Surrogate-model predictions for known or invented materials (not simulated directly)

With ML-RPBE, we obtain for La₄AuO₇(001) surface in C2/m an adsorption energy of O by RPBE of 2.1 eV.
With ML-r2SCAN+rVV10, we obtain for K₃Ag₂GaS₄ in P2₁/c (temperature: 300) a mean lattice thermal conductivity with one isotope of each element at 300 K by the Boltzmann equation in r2SCAN of 0.4 W/(m K).
Calculations on Al0.75Ga0.25As0.625Sb0.375/In0.0625Al0.9375As on GaAs(001) with ML-HSE06 with spin–orbit coupling (remark: this method failed a lab check) yield an electron barrier from the first layer into the second of -0.1 eV.
Calculations on the tetragonal MnGa(001)/spinel Co₃O₄(110) interface with ML-r2SCAN+rVV10 with HSE06 band edges (remark: this method failed a lab check) yield an electron barrier of 1.4 eV.
Calculations on KTaN₂ in I4̄2d with ML-r2SCAN yield a predicted band gap of 2.9 eV.
Calculations on Sr₂LaAlGe₂O₉ in C2/c with ML-r2SCAN (remark: without LO-TO splitting) yield a highest zone-center phonon of 869 cm⁻¹.
With ML-HSE06, we obtain for Ag₂InVF₈ in Cmmm a predicted band gap of 3.2 eV.
Calculations on amorphous Sb66La24Cr10 oxide with ML-r2SCAN with HSE06's shift (remark: a learned potential made the glass; this method failed a lab check) yield a predicted Tauc gap of 3.6 eV.
Calculations on SrGa₂GeSiO₈ in C2/c with ML-r2SCAN yield an electron effective mass of 0.4 electron masses.
With ML-r2SCAN+U on a learned potential's paths, we obtain for Sr diffusion via vacancies in Sr₄Mn₃O₁₀ in Cmce (ion charge: 2, path: the easiest) a migration barrier of 1.9 eV.
With ML-r2SCAN+rVV10, we obtain for FeTa₃O₉(102̄) surface in P2₁/m an ionization energy of 7.2 eV.
With ML-r2SCAN with HSE06's shift, we obtain for a-Si₀.₅₆B₀.₄₄O₁.₆₂₄N₀.₁₀₄ (remark: a learned potential made the glass; this method failed a lab check) a predicted Tauc gap of 6.8 eV.
Calculations on the β-W(100)/cubic BaO(100) interface with ML-r2SCAN+rVV10 with HSE06 band edges (remark: this method failed a lab check) yield an electron barrier of 0.2 eV.
Calculations on the In₀.₅Ga₀.₅As₀.₅₆₂₅P₀.₄₃₇₅/In₀.₂₅Al₀.₆₈₇₅Ga₀.₀₆₂₅As heterojunction, coherently strained to (001)-oriented AlAs₀.₈₇₅Sb₀.₁₂₅ with ML-HSE06 with spin–orbit coupling (remark: this method failed a lab check) yield a hole barrier from the first layer into the second of 0.2 eV.
Calculations on a neutral missing Mn atom in Mn₅Zn in Cmmm (Mn-rich) with ML-r2SCAN yield a formation energy of 1.3 eV.
With ML-HSE06 with spin–orbit coupling, we obtain for the GaSb/GaSb₀.₂₅As₀.₇₅ heterojunction, coherently strained to (001)-oriented In₀.₂₅Al₀.₇₅Sb (remark: this method failed a lab check) a hole barrier from the first layer into the second of 0.0 eV.